Approximate values from a learned model for materials that may not exist.

Pd(111) contact to ML TiS₃
functional: ML-r2SCAN+rVV10 with HSE06 band edges
remark: this method failed a lab check
electron barrier height: 0.33 eV

Fe(110) contact to ML PtS₂
functional: ML-r2SCAN+rVV10 with HSE06 band edges
remark: this method failed a lab check
electron barrier height: 1.30 eV

Pb(111) contact to ML BiOBr
functional: ML-r2SCAN+rVV10 with HSE06 band edges
remark: this method failed a lab check
electron barrier height: -0.43 eV

NbN(100) contact to ML GaTe
functional: ML-r2SCAN+rVV10 with HSE06 band edges
remark: this method failed a lab check
electron barrier height: 0.28 eV

TaC(100) contact to ML PdSe₂
functional: ML-r2SCAN+rVV10 with HSE06 band edges
remark: this method failed a lab check
electron barrier height: 0.77 eV

Ti₃C₂Cl₂ contact to ML MoSe₂
functional: ML-r2SCAN+rVV10 with HSE06 band edges
remark: this method failed a lab check
electron barrier height: 0.82 eV

monolayer SnS on graphite
functional: ML-r2SCAN+rVV10 with HSE06 band edges
remark: this method failed a lab check
electron barrier height: 1.65 eV

PdBi₂ contact to ML GaS
functional: ML-r2SCAN+rVV10 with HSE06 band edges
remark: this method failed a lab check
electron barrier height: 0.38 eV

AuAl₂(111) contact to ML arsenene
functional: ML-r2SCAN+rVV10 with HSE06 band edges
remark: this method failed a lab check
electron barrier height: 0.64 eV

monolayer antimonene on NiSi2(110)
functional: ML-r2SCAN+rVV10 with HSE06 band edges
remark: this method failed a lab check
electron barrier height: 0.77 eV

Mo(110) contact to ML MoS₂
functional: ML-r2SCAN+rVV10 with HSE06 band edges
remark: this method failed a lab check
electron barrier height: 0.75 eV

HfSiS contact to ML α-In₂Se₃ (tetrahedral In down)
functional: ML-r2SCAN+rVV10 with HSE06 band edges
remark: this method failed a lab check
electron barrier height: 0.68 eV

Ru(101̄1) contact to ML WSi₂N₄
functional: ML-r2SCAN+rVV10 with HSE06 band edges
remark: this method failed a lab check
electron barrier height: 0.61 eV

PtTe contact to ML BiOCl
functional: ML-r2SCAN+rVV10 with HSE06 band edges
remark: this method failed a lab check
electron barrier height: 0.15 eV

RuAl(110) contact to ML TiS₃
functional: ML-r2SCAN+rVV10 with HSE06 band edges
remark: this method failed a lab check
electron barrier height: 0.04 eV

monolayer GaS on TaN(110)
functional: ML-r2SCAN+rVV10 with HSE06 band edges
remark: this method failed a lab check
electron barrier height: 1.17 eV